{"compound": "LiCeTlMo6Se6S4", "space_group": "R-3", "method": "ML-r²SCAN", "D(E_F) with spin-orbit interaction [per eV per atom]": 0.48}
{"compound": "Ba2Sr2Ce2CdP2O14", "space_group": "P-1", "system": "at 300 K", "method": "ML-r²SCAN", "coherences' conductivity κ_C as a percentage of total lattice thermal conductivity": 37}
{"compound": "orthorhombic C₂Ag₃Fe₂", "space_group": "Cmmm, orthorhombic", "method": "ML-r²SCAN", "elastic tensor component C66 [GPa]": 45}
{"compound": "tetragonal MnLaPO(101) surface", "space_group": "P4/nmm, tetragonal", "method": "ML-r²SCAN", "estimated E_g(surface) [eV]": 0.8}
{"compound": "monoclinic MgK₂SiS₄", "space_group": "P2/m, monoclinic", "method": "ML-HSE06", "estimated E_g (with SOC) [eV]": 3.8}
{"compound": "orthorhombic CdZnYO₄", "space_group": "Cmcm, orthorhombic", "system": "neutral O vacancy defect (VO)", "method": "ML-r²SCAN", "total magnetic moment difference (cell with one vacancy minus perfect cell) [Bohr magnetons]": -0.13}
{"compound": "monoclinic RhPt₃Ag₄La₁₂", "space_group": "P2/m, monoclinic", "method": "ML-r²SCAN", "K/μ": 3.3}
{"compound": "tetragonal FeKCl₂F", "space_group": "P4/mmm, tetragonal", "method": "ML-r2SCAN+U", "widest phononic band gap [1/cm]": 41}